Neural-network predictions for possibly hypothetical materials.

Calculations on the junction between In0.4375Al0.5625As and MgSe0.9375Te0.0625 (substrate: InP(001)) with ML-HSE06 + spin-orbit coupling (remark: this method failed a lab check) yield an electron barrier from the first layer into the second of 0.33 eV.
Calculations on the junction between InAs0.6875P0.3125 and In0.375Ga0.625As0.4375Sb0.5625 (substrate: In0.875Al0.125As(001)) with ML-HSE06 + spin-orbit coupling (remark: this method failed a lab check) yield an electron barrier from the first layer into the second of 0.29 eV.
Calculations on the junction between InSb and AlN (substrate: Al0.1875Ga0.8125N(10−10)) with ML-HSE06 + spin-orbit coupling (remark: this method failed a lab check) yield an electron barrier from the first layer into the second of 1.48 eV.
With ML-HSE06 + spin-orbit coupling, we obtain for Mg0.3125Zn0.6875O/Al0.3125Ga0.6875N on ZnO(0001) (remark: this method failed a lab check) an electron barrier from the first layer into the second of 0.23 eV.
With ML-HSE06 + spin-orbit coupling, we obtain for the junction between In0.3125Ga0.6875Sb and InSb (substrate: Al0.1875In0.8125P(001)) (remark: this method failed a lab check) an electron barrier from the first layer into the second of -0.30 eV.
Calculations on ZnSe0.625Te0.375/In0.125Ga0.875As0.25P0.75 on AlAs0.8125Sb0.1875(001) with ML-HSE06 + spin-orbit coupling (remark: this method failed a lab check) yield an electron barrier from the first layer into the second of -0.14 eV.
With ML-HSE06 + spin-orbit coupling, we obtain for In0.875Ga0.125As/InAs0.4375P0.5625 on GaAs(001) (remark: this method failed a lab check) an electron barrier from the first layer into the second of 0.25 eV.
With ML-HSE06 + spin-orbit coupling, we obtain for In0.1875Ga0.8125As0.25Sb0.75/In0.625Al0.125Ga0.25As on GaSb(001) (remark: this method failed a lab check) an electron barrier from the first layer into the second of -0.37 eV.
With ML-HSE06 + spin-orbit coupling, we obtain for the junction between Si0.78125Ge0.21875 and Si (substrate: Si0.0625Ge0.9375(110)) (remark: this method failed a lab check) an electron barrier from the first layer into the second of -0.12 eV.
Calculations on the junction between In0.375Al0.625As0.4375Sb0.5625 and In0.3125Al0.6875As0.6875Sb0.3125 (substrate: InP(001)) with ML-HSE06 + spin-orbit coupling (remark: this method failed a lab check) yield an electron barrier from the first layer into the second of -0.08 eV.
Calculations on the junction between In0.6875Ga0.3125As and AlP0.375Sb0.625 (substrate: InP(110)) with ML-HSE06 + spin-orbit coupling (remark: this method failed a lab check) yield an electron barrier from the first layer into the second of 0.80 eV.
Calculations on GaAs0.4375Sb0.5625/AlAs on InP(001) with ML-HSE06 + spin-orbit coupling (remark: this method failed a lab check) yield an electron barrier from the first layer into the second of 0.05 eV.